Estimates, from a fitted model

# ML-estimated forbidden gap [electron volts]; ML-estimated coefficient of thermal conductivity [W/(m K)]; ML-estimated bulk modulus [GPa]; ML-estimated Debye θ [K]
AsCl5 | 3.0, 1.3, 7.6, 149
Cu2GaRb2S4 | 2.3, 1.0, 34.1, 238
Hg3K2S8Si2 | 2.9, 0.60, 25.4, 183
Cs2AgBiBr2.24I3.76 | 2.1, 0.29, 20.1, 123
BaBe2Si0.14Ge1.86O7 | 5.5, 3.3, 98, 484
Al2PbSe6Si | 2.3, 0.74, 32.8, 202
Ag2GeHgS4 (space group I-4, No. 82) | 1.8, 0.54, 56, 202
CdGeSe4Sr | 2.5, 0.80, 35.2, 203
RbErMnSe3 | 2.0, 1.2, 29.7, 182
Bi3O12Sr5 | 1.7, 1.8, 110, 353
Li0.98Cu0.02P (space group P2_1/c, No. 14) | 1.4, 2.9, 37.7, 450
Hg3MoO6 (space group P3_121, No. 152) | 2.9, 1.2, 51, 179
Bi2Te0.21Se2.79 (space group R-3m) | 0.34, 0.9, 41.4, 177
NaS3TlZr | 1.8, 0.9, 35.3, 221
CsNbO6S | 3.7, 1.5, 35.6, 294
AlZnInS4 | 3.5, 2.6, 48.6, 304